Values estimated by a neural network for real and hypothetical materials

ML-DFT-r2SCAN run on tetragonal SrAg5Si7 (I4/m, No. 87) finished: formation energy from the elements = 0.0 eV atom⁻¹
ML-DFT (LDA) run on trigonal In6W4Se17 (P312, No. 149) finished: estimated Eg = 0.2 eV
ML-r2SCAN+rVV10 run on Fe (110)/Si2N2O (110) stack (remark: this method failed a lab check) finished: work of separation W_sep = 2.4 J m⁻²
ML-DFT-r2SCAN run on BaAg (Pnma), (100) surface finished: surface energy σ = 0.5 J m⁻²
ML-HSE06 + SOC run on InxAl1−xP (x = 0.75)/ZnS1−xSex (x = 0.25) heterojunction on a (001) In0.75Al0.25As substrate (remark: this method failed a lab check) finished: valence band offset of the first layer with respect to the second layer = 0.3 eV
ML-r2SCAN with HSE06 band edges run on hexagonal AuRhS2 (P63/mmc, No. 194), Au on the Rh site, in the growth regime where the defect forms most readily (remark: further charges may be stable) finished: defect formation energy at mid-gap = 1.6 eV
ML-r2SCAN with HSE06 band edges run on InAs (110)–TiIr interface (remark: this method failed a lab check) finished: Ec − EF at the interface = -0.5 eV
ML-DFT-HSE06 run on triclinic C10H9ClO2 (P-1, No. 2) finished: estimated Eg = 3.9 eV
ML-DFT-r2SCAN run on Sr5V6O18 (C2/m) finished: formation energy from the elements = -3.0 eV atom⁻¹
ML-r2SCAN+rVV10 run on monoclinic Sr2CeThP4(0 0 1) (P2/m, No. 10), from the bulk band edges finished: ionization energy = 2.7 eV
ML-RPBE run on orthorhombic tungsten digermanide(1 2 1) (Pnma, No. 62) finished: surface energy σ = 1.5 J m⁻²
ML-r2SCAN+rVV10 run on CuAu (101)/Mg-terminated KMgF3 (001) stack (remark: this method failed a lab check) finished: work of separation W_sep = 0.5 J m⁻²